Within ML-HSE06 hybrid DFT, F6 Fr2 Te1 [No. 186] is found to have an estimated electronic band gap of 5.7 eV. Ge2 K3 Mg2 Na1 O8 [No. 2] was studied in ML-HSE06 hybrid DFT, where its estimated electronic band gap equals 5.2 eV.